Task: estimate the ML-r²SCAN result for YV9InNiSn5 (Pm).
Answer: plasma frequency 1.44 eV

Task: estimate the ML-r²SCAN+rVV10 result for BaMgSnS4 (Ama2).
Answer: static dielectric constant 8.5

Q: What does ML-r²SCAN+D3 give for a-Te-Ge-Se (29 at.% Ge and 18 at.% Se, balance Te) (remark: a learned potential made the glass)?
A: The predicted electronic band gap ignoring tail states is 1.04 eV.

Q: What does ML-r²SCAN give for the TiB2O5(10-11) surface (#146)?
A: The ionization potential (IP) is 8.07 eV.

Q: What does ML-r²SCAN with hybrid band edges give for amorphous Be0.7Nb0.3O1.45 on GaN (remark: a learned potential made the glass; this method failed a lab check)?
A: The ΔEc (insulator minus the semiconductor) is 1.33 eV.

Q: What does ML-r²SCAN give for FeGaInScO2 (#147)?
A: The formation energy from the elements is -1.66 eV per atom.

Task: estimate the ML-r²SCAN+rVV10 with HSE06 band edges result for Fm-3m MnSe(100) on Pna21 CdP2(100).
Answer: valence band offset Ev(film) − Ev(substrate) 0.26 eV

Task: estimate the ML-r²SCAN result for the (013) face of Zr-V-Mo-Os compound ZrV3Mo6Os2 (#71).
Answer: E_surf 3.11 J/m^2

Task: estimate the ML-r²SCAN result for the AsO2(11-1) surface (#15) (from the bulk band edges).
Answer: ionization potential (IP) 7.27 eV

Task: estimate the ML-r²SCAN result for amorphous tantalum silicon gallium oxide (Si/(Ta+Si+Ga) = 0.39, Ga/(Ta+Si+Ga) = 0.06) (remark: a learned potential made the glass).
Answer: predicted electronic band gap taking tail states into account 3.85 eV

Q: What does ML-r²SCAN+rVV10 give for BaCuH20C28O8 (#21)?
A: The shear elastic modulus is 10.0 GPa.

Q: What does ML-r²SCAN+rVV10 give for I41md NbAs(103) on Im-3m Mo(110) (remark: this method failed a lab check)?
A: The work of separation W_sep is 3.65 J/m^2.

Task: estimate the ML-r²SCAN result for the Si(110)–Cr3Ga interface, with Te segregated at the interface.
Answer: interfacial energy 1.30 J/m^2

Task: estimate the ML-r²SCAN+rVV10 result for the (001) surface of Cs3La13P4S13 (P2/m).
Answer: E_surf 0.26 J/m^2

Q: What does ML-r²SCAN+rVV10 give for a CaCd2Sb2(0001)/CaSb2O6(10-11) junction (remark: this method failed a lab check)?
A: The work of separation W_sep is 0.88 J/m^2.

Task: estimate the ML-DD-r²SCANH with spin-orbit coupling result for RbHfRh6As6 (rubidium hafnium rhodium arsenide) (#6).
Answer: predicted VBM–CBM gap 0.39 eV

Q: What does ML-r²SCAN give for the Sc-Mn-Fe-Pt compound ScMnFePt (#47)?
A: The plasma frequency is 4.29 eV.

Task: estimate the ML-r²SCAN result for Au with Pb in solid solution (500 K).
Answer: GB segregation free energy -0.48 eV

Task: estimate the ML-r²SCAN+rVV10 result for the La2SiO5(−101) (X1 oxyorthosilicate type)/Ag(111) interface (remark: this method failed a lab check).
Answer: work of separation W_sep 0.70 J/m^2

Q: What does ML-r²SCAN with HSE06's shift give for amorphous hafnium magnesium aluminum oxide (Mg/(Hf+Mg+Al) = 0.4, Al/(Hf+Mg+Al) = 0.11) (remark: a learned potential made the glass; this method failed a lab check)?
A: The predicted Tauc band gap is 5.61 eV.

Task: estimate the ML-r²SCAN result for the (201) face of Na3HfF7 (sodium hafnium fluoride) (#8) (from the bulk band edges).
Answer: ionization potential (IP) 8.76 eV

Q: What does ML-r²SCAN give for the crystalline Ti3Rh/a-ZrO2 interface (remark: a learned potential made the glass)?
A: The unrelaxed work of adhesion is 4.63 J/m^2.

Task: estimate the ML model of a learned potential result for a-Te-Ge (47 at.% Ge, balance Te).
Answer: mass per unit volume 5.46 g/cm³

Task: estimate the ML-r²SCAN with HSE06 band edges result for the BP(001)–Nb4N5 interface (remark: this method failed a lab check).
Answer: barrier height ΦBn 1.25 eV